Formula & Symmetry & System & Method & Ionization potential (IP) [eV] \\
\hline
KFeO2 & P63/mmc & (10-11) surface, from the bulk band edges & ML-r2SCAN+U & 3.36 \\